Al5Bi2Te (R-3m); ML-r2SCAN+rVV10; formation energy from the elements: 0.04 eV per atom
Ge2Mg9Te6(100) surface (I2_13); ML-r2SCAN+rVV10; VBM depth below vacuum: 4.77 eV
B8N3Zr7 (P-3m1); ML-r²SCAN; predicted Eg: 0.00 eV
amorphous In69Te15Ga12Si4 oxide; ML-r2SCAN+rVV10 (remark: a learned potential made the glass); Young's modulus E: 94 GPa
InPd2Sr8 (C2/m); ML-r²SCAN; formation energy from the elements: -0.31 eV per atom
CaPbF6 (calcium hexafluoroplumbate) (Fm-3m), Er_{Ca}; ML-r2SCAN with HSE06 band edges (remark: further charges may be stable; 4f levels left out); acceptor ionization energy (−/0): 5.09 eV
CsMoO2Se2Ta (C2), V_{Se}⁰, Se-rich; ML-r2SCAN+rVV10; energy of formation: 3.61 eV
HfGeO4 (hafnium germanate) (Cmmm), (010)-oriented surface, from the bulk band edges; ML-r²SCAN; VBM depth below vacuum: 7.96 eV